Q: What does ML-r²SCAN+rVV10 with HSE06 band edges give for tellurium on the silicon site (Te(Si)) in LiInSiTe₄ (space group P222₁) (in the growth that favours it most) (remark: further charges may be stable)?
A: The formation energy with Fermi level in mid gap is 1.43 eV.

Q: What does ML-r²SCAN+rVV10 with HSE06 band edges give for Cu vacancy in Cu3VTe4 (space group P-43m) (in the growth that favours it most) (remark: further charges may be stable)?
A: The formation energy with Fermi level in mid gap is 0.29 eV.

Q: What does ML-r²SCAN with HSE06 band edges give for aluminum incorporated on the germanium sublattice (Al(Ge)) in ordered Sn₀.₅Ge₀.₅O₂ (space group I4₁md) (in the growth that favours it most) (remark: further charges may be stable)?
A: The formation energy with Fermi level in mid gap is 0.87 eV.

Task: estimate the ML-r²SCAN+rVV10 with HSE06 band edges result for holmium incorporated on the magnesium sublattice (Ho(Mg)) in Mg₃Sb₂ (space group P3̄m1) (in the growth that favours it most) (remark: further charges may be stable).
Answer: formation energy with Fermi level in mid gap 0.16 eV